Output of a DFT surrogate for real and hypothetical materials (not calculations)

Within ML-HSE06, MgHgS2 in P3m1 is found to have a R (below E_g) of 0.159.
Within ML-r²SCAN+U and HSE06, triclinic As4FeO14V in #1 is found to have a R (below E_g) of 0.100.